Learned estimates of DFT results for possibly hypothetical materials:

formula; space group; system; functional; remark; result
Li2CoO2F; P-3m1, #164; -; ML-r²SCAN+U; -; effective mass (holes) 5.2 m_e
Ba2Sr3Ca10O15; R3, #146; v_O× center, O-rich limit; ML-r²SCAN+U; -; defect formation energy 6.75 eV
GaN(000-1) covered by Y2C; -; -; ML-r²SCAN; -; interfacial energy σ -1.21 J/m2
NaSi2P3; Cc, #9; -; ML-HSE06; without LO-TO splitting; highest phonon wavenumber at q = 0 (without LO–TO splitting) 540 cm-1
Cs2Cu(SeO4)2; Cmmm, #65; -; ML-r²SCAN+U; -; predicted band gap Eg 2.36 eV
BaHf0.25Ge0.75O3/Ba0.5Sr0.5Hf0.25Ti0.75O3 heterojunction (substrate: SrTiO3(001)); -; -; an ML model of a dielectric-dependent hybrid + spin-orbit coupling; this method failed a lab check; conduction band offset ΔEc (positive if lower in BaHf0.25Ge0.75O3) -0.19 eV
BaSrLuBiO6; Pc, #7; (010) slab, from the bulk band edges; ML-r²SCAN; -; ionization energy 6.31 eV
ZnO(0001) covered by PdGe; -; -; ML-r²SCAN; -; interfacial energy σ 1.28 J/m2